Q: What does an ML model of a dielectric-dependent hybrid + spin-orbit coupling give for a Na0.5Ag0.5Ta0.5Nb0.5O3/NaSbO3 heterostructure on CaZr0.5Ge0.5O3(001) (remark: this method failed a lab check)?
A: The E_c(NaSbO3) - E_c(Na0.5Ag0.5Ta0.5Nb0.5O3) is -0.80 eV.

Task: estimate the ML-r²SCAN+rVV10 result for Cs3RbSn2Ge2 (C2, No. 5) (temperature: 300).
Answer: r2SCAN-BTE orientationally averaged lattice thermal conductivity at 300 K in the isotopically pure limit 0.240 W m⁻¹ K⁻¹

Q: What does ML-r²SCAN+rVV10 with HSE06 band edges give for ThN(100)/TlSbTe2(10-11) (remark: this method failed a lab check)?
A: The n-type Schottky barrier height is -0.16 eV.

Task: estimate the ML-r²SCAN result for BaMg5Cu2 (Immm, No. 71).
Answer: free-carrier plasma frequency 5.13 eV